Estimates, from a fitted model

compound | ML-estimated Poisson's ratio ν
RuS3 0.21
FeCoRe 0.28
TeF6 0.22
MnGaPt2 0.38
Ni7SnH16Se3 0.30
KTiV 0.28
MgMn 0.24
HfCu3 0.34
HgH5C6N8 0.33
Dy2SrGa2O7 0.28
Cu2Ga0.17Ge0.83Se3 0.28
Lu2B5 0.18
tetragonal BaGd2Dy2O7 (I4/mmm, no. 139) 0.28
Ti0.8Pm0.2 0.33
Mn0.87Co0.13Sb2O4 0.33
La0.75Y0.25N0.94 0.27